Machine-learning estimates for materials that may not exist

Q: What does ML-HSE06 give for Cr₃Ga₂O₁₂ in P2₁/c, #14?
A: The estimated least direct gap is 3.64 eV.

Q: What does ML-HSE06 give for Li₂Te₂O₅ in Pbcn, #60?
A: The estimated least direct gap is 4.04 eV.